Estimates, from a fitted model

Columns: ML-estimated zero-frequency dielectric constant; ML-estimated band gap [eV]; ML-estimated volume per atom [Å³]
NbO6ScTi: 38 3.62 11.4
Ca4LaO10Sc3: 20 5.48 13.6
AgTe2Yb: 19 0.87 28
Lu0.2Er0.8VO4: 11 3.69 13.1
Sr3CaNb2O9: 33 3.88 13.9
Li7O19PSi6Zn: 6.1 7.34 10.9
AlCa2O6Ta: 20 4.97 11.1
AsEuO3: 13 2.28 13.9
Be0.2Mg0.8O: 10 7.81 8.9
O9PrSb3: 14 3.46 12.8
As4O13Re2: 11 1.88 14.3
Mo2O26Ta3Tb3Zr4: 25 3.17 12.6
Ba2InNbMn0.016Mo0.004O6.06: 32 3.39 14.2
Ba0.92Sr0.08TiO3: 360 3.29 12.8
CaCo0.92Al0.16Si1.82Ge0.1O6: 8 3.88 11.2
K1.5Ag0.5MoO4: 8 3.49 16.9
Eu2MgO6Zr: 21 3.06 12.4
Ce6F16PdS3: 11 2.63 15.5
Zn0.1Mg1.7Fe0.22SiO4: 7.4 4.51 10.5
Zn0.9Zr0.1O: 10 3.41 12.3
Ni4O9Ta2: 13 3.37 10.5
SmTiTaBr6: 9 1.26 29
Ca0.19Sr0.81MnS3: 14 1.46 22
Sn0.9966Te0.99Se0.01: 170 0.21 32
GeLiNO: 7.8 4.81 10.9
ZnO0.6S0.4: 9 2.93 14.9
Si0.95Sn0.05P3: 15 1.35 17.9
CoNb2O9Sr3: 32 2.39 12.8
InNaS6Si2: 10 2.91 22
Ba5O15Sb4: 17 3.79 14.7
Ca2Ge2MgO7: 13 5.49 13.6
BiI0.83OBr0.17: 39 1.70 24